Surrogate-model predictions

Within surrogate HSE06, the Na_i-O_i complex in polar orthorhombic HfO2 is found to have a defect-pair binding energy for Na_i(+1) + O_i(-2) → Na_i–O_i(-1) of 0.75 eV.

Within estimated HSE06, one Mg atom in place of a host Ga atom in the first coordination shell of the V_N defect in wurtzite GaN (space group P63mc) is found to have a binding energy at E_F = the valence band's top of 1.5 eV.

H at an interstitial site next to the Na_i defect in α-quartz SiO2 was studied in estimated HSE06, where its complex binding energy, H_i(+1) + Na_i(+1) → H_i–Na_i(+2) equals -1.13 eV.

Within estimated HSE06, substitutional Re on the Al site as a nearest neighbour of the Ta-on-Al substitution in alpha-Al2O3 (space group R-3c) (remark: shallow levels aren't counted) is found to have an energy of the +6/+5 transition above the valence band top of 0.03 eV.

Within surrogate HSE06, strontium on the calcium site paired with an extra, interstitial nickel atom in fluorite CaF2 is found to have a binding energy of the 0 complex of 0.2 eV.

Within ML-predicted HSE06, the Ge_Al-Mn_i pair in wurtzite AlN is found to have a binding energy when E_F lies at the conduction band's bottom of 0.98 eV.

The Mn_Zn substitutional defect with an interstitial K atom as its nearest neighbour in wurtzite ZnO (space group P63mc) was studied in surrogate HSE06 (remark: shallow levels aren't counted), where its ε(+2/+1) − E_V equals 0.44 eV.

Within ML-predicted r2SCAN, lutetium migration by the interstitial mechanism in SiC (space group F-43m) (3C, charge +3) is found to have a long-range migration barrier of 2.76 eV.

Interstitial Cr next to interstitial F in monoclinic ZrO2 (space group P21/c) was studied in surrogate HSE06 (remark: shallow levels aren't counted), where its +3/+2 level, VBM-referenced equals 0.67 eV.

Interstitial H next to a N_i interstitial in quartz-type GeO2 was studied in ML-HSE06, where its stabilization energy of the pair in H_i(+1) + N_i(+1) → H_i–N_i(+2) equals -0.27 eV.

The Ga_Si-Se_Si pair in silicon was studied in estimated HSE06 (remark: shallow levels aren't counted), where its transition level for +1/0 relative to the VBM equals 0.97 eV.

Within surrogate HSE06, titanium in place of one hafnium atom beside tantalum replacing a hafnium atom in HfZrO4 (space group Pc) (an ordered alloy) is found to have an equilibrium binding energy at mid-gap of 0.14 eV.

Migration of interstitial tungsten in TiO2 (space group P42/mnm) (rutile, charge +4) was studied in surrogate HSE06, where its diffusion barrier equals 1.75 eV.